crystal & space group & functional & surface energy [J/m²] \\
\hline
Ca6H5O4N3(110) slab & P-1 & ML-r2SCAN+rVV10 & 0.6 \\